crystal  theory  remark  volumetric mass density [g cm⁻³]
amorphous Ga25Ge26Se49  ML-r2SCAN+rVV10  a learned potential made the glass  4.86